Surrogate-model predictions

ML-estimated r2SCAN+rVV10 predicts that Ba3As2O8(0001) on top of RuGe(100) has a work of separation W_sep of 0.65 J/m².